tetragonal BeAl2SiN4 [#121], (0 0 1) slab / ML-DFT-r2SCAN / E_vac − E_VBM: 5.06 eV
Sr2Ca14Sm7Ta8AsO48 [P21], (010) surface / ML-DFT-r2SCAN (remark: 4f levels left out) / E_vac − E_VBM: 5.10 eV
orthorhombic ordered Mg0.5Cd0.5Te [#33], (2 1 0) slab / ML-r²SCAN+rVV10 / E_vac − E_VBM: 5.87 eV
monoclinic NaBaBS3 [#12], (1 0 0) slab / ML-DFT-r2SCAN / E_vac − E_VBM: 4.92 eV
KMg4P3 [R-3m], (10-14) surface / ML-r²SCAN+rVV10 / E_vac − E_VBM: 3.79 eV
orthorhombic Ca3AlSb3 [#64], (0 0 1) slab / ML-DFT-r2SCAN / E_vac − E_VBM: 4.00 eV
triclinic magnesium tungsten oxide [#2], (0 0 1) slab / ML-DFT-r2SCAN / E_vac − E_VBM: 8.02 eV
tetragonal K2Rb2Zn3S5 [#82], (0 0 1) slab / ML-DFT-r2SCAN / E_vac − E_VBM: 3.10 eV